Read every value below as a machine-learned estimate of what the stated method would give, not as a calculation or measurement. Some random noise has been added.

The entry for the Rh(001)/bixbyite-type In2O3(110) stack with Cl at an areal density of 7.6 nm^-2 between the layers (remark: this method failed a lab check: a work of adhesion's change between two substrates) records the ML-estimated r2SCAN+rVV10 relaxed separation work as about 0.61 J/m².
ML-estimated HSE06 puts the trap binding energy (last interstitial only, all species neutral, positive if trapped) for interstitial S added to a monovacancy with three Be substituted in its first shell in Ge (Fd-3m) at 5.7 eV.
The ML-estimated HSE06 data give the pair binding energy for the 1NN complex of one Hf atom in place of a host Si atom with the Pt-on-Si substitution in SiGe (remark: all defects neutral) as about 0.7 eV.
The ML-estimated HSE06 data give the neutral-pair binding energy (positive when the pair is more stable than its separate neutral parts) for one Cl atom in an interstitial position and Fe occupying one B site in adjacent positions in the cubic BN lattice as 1.7 eV.
For the relaxed separation work for TiAl(101) on anti-CdI2-type Ta2C(01-12) with O at 0.75 monolayer coverage between them (remark: not checked against measurements), the ML-estimated r2SCAN value is 2.22 J/m2.
With ML-estimated HSE06, the pair binding strength (energy by which the neutral pair lies below its separate neutral constituents) for a pair of adjacent defects in rock-salt MgO comprising an extra Zn atom between lattice sites and interstitial Li is 1.5 eV.
For a system consisting of Ba(110) bonded to MgSiN2(100) (β-NaFeO2 structure) with an amount of H equivalent to 1.33 ML in between (remark: this method failed its lab check), the ML-estimated r2SCAN+rVV10 relaxed work of separation (impurity left on the energetically preferred surface) is about 1.6 J/m2.
The ML-estimated r2SCAN number for the interfacial dopant segregation energy of one Si atom in place of a host Ge atom in the interfacial region of LaSi (FeB type)/Ge(001) (remark: an idealized interface) is 0.0 eV.
For Ge containing a substitutional Y atom and the Ni-on-Ge substitution as nearest neighbours, the ML-estimated HSE06 binding energy (energy released when two neutral defects form a neutral pair) is about 1.5 eV.
Modelling an extra Co atom between lattice sites at the interface between EuSi2 and Si(110) (remark: an idealized interface) with ML-estimated r2SCAN, one finds that the segregation energy (final minus initial energy as the dopant leaves the semiconductor interior for the best interface site) is -2.9 eV.
The ML-estimated r2SCAN solute segregation energy (energy with the dopant at its preferred interface site less that with it in the semiconductor) for the TiN (rock salt)/Si(110) interface with an extra Fe atom between lattice sites (remark: an idealized interface) is -3.3 eV.
Note that the ML-estimated HSE06 defect-defect binding energy for H on the O sublattice adjacent to the Cl_i defect in Sc2O3 (Ia-3) (remark: all defects neutral) is 2.1 eV.
